Predictions of a model fitted to DFT for possibly hypothetical materials.

## Im-3m Ta(110) on Pa-3 PtAs2(110)
ML-r²SCAN+rVV10 results
remark: this method failed a lab check
work of separation: 3.7 J/m²

## P2/c YTaO4(001) on R-3c Al2O3(01-12)
ML-r²SCAN+rVV10 results
remark: this method failed a lab check
work of separation: 2.5 J/m²

## InP(110)/Li3As(10-10) stack, coincidence cell 3
ML-r²SCAN+rVV10 results
remark: this method failed a lab check
work of separation: 0.7 J/m²

## WC(10-10)/V8N(100) stack
ML-r²SCAN+rVV10 results
remark: this method failed a lab check
work of separation: 6.4 J/m²

## P2/c InNbO4(010) on Fm-3m SrO(100), fit 2
ML-r²SCAN+rVV10 results
remark: this method failed a lab check
work of separation: 1.0 J/m²

## In4Se3(100)/NaTmS2(0001) stack
ML-r²SCAN+rVV10 results
remark: this method failed a lab check
work of separation: 0.6 J/m²

## MgCl2(0001)/TiB2(10-11) stack
ML-r²SCAN+rVV10 results
remark: this method failed a lab check
work of separation: 0.3 J/m²

## IrO2(100)/LiPd(0001) stack, coincidence cell 3
ML-r²SCAN+rVV10 results
remark: this method failed a lab check
work of separation: 3.7 J/m²

## Ca5P3O12F(0001)/Ge2ON2(110) stack
ML-r²SCAN+rVV10 results
remark: this method failed a lab check
work of separation: 1.2 J/m²

## LaS(100)/InP(100) stack, coincidence cell 2
ML-r²SCAN+rVV10 results
remark: this method failed a lab check
work of separation: 1.4 J/m²

## Ta3Al2C(100)/CoSi2(111) stack
ML-r²SCAN+rVV10 results
remark: this method failed a lab check
work of separation: 3.6 J/m²

## Y3Ge4(001)/GdVO4(100) stack
ML-r²SCAN+rVV10 results
remark: this method failed a lab check
work of separation: 1.3 J/m²

## CaGe2O5(100)/MgBr2(0001) stack
ML-r²SCAN+rVV10 results
remark: this method failed a lab check
work of separation: 0.2 J/m²

## Pt(110)/GdGaO3(100) stack
ML-r²SCAN+rVV10 results
remark: this method failed a lab check
work of separation: 1.8 J/m²

## Ru2Si(010)/Ti3InN(110) stack
ML-r²SCAN+rVV10 results
remark: this method failed a lab check
work of separation: 4.9 J/m²

## P63/mmc Ti2GaC(0001) on P63/mmc La(0001)
ML-r²SCAN+rVV10 results
remark: this method failed a lab check
work of separation: 2.9 J/m²

## HfSe3(001)/CaO(100) stack
ML-r²SCAN+rVV10 results
remark: this method failed a lab check
work of separation: 0.4 J/m²

## P21/c GeS2(001) on Fd-3m C(111), fit 4
ML-r²SCAN+rVV10 results
remark: this method failed a lab check
work of separation: 1.8 J/m²

## Sn(100)/Al(100) stack, coincidence cell 2
ML-r²SCAN+rVV10 results
remark: this method failed a lab check
work of separation: 1.3 J/m²

## Sn(110)/PtSn2(111) stack
ML-r²SCAN+rVV10 results
remark: this method failed a lab check
work of separation: 1.1 J/m²

## ErSb(100)/SrSe(100) stack, coincidence cell 2
ML-r²SCAN+rVV10 results
remark: this method failed a lab check
work of separation: 0.6 J/m²

## SrMg(100)/Li2ZrF6(20-21) stack
ML-r²SCAN+rVV10 results
remark: this method failed a lab check
work of separation: 0.5 J/m²

## Pnma CaSnO3(001) on P6/mmm LaGa2(10-11)
ML-r²SCAN+rVV10 results
remark: this method failed a lab check
work of separation: 2.2 J/m²

## In2O3(100)/tetragonal HfO2(001) stack
ML-r²SCAN+rVV10 results
remark: this method failed a lab check
work of separation: 1.6 J/m²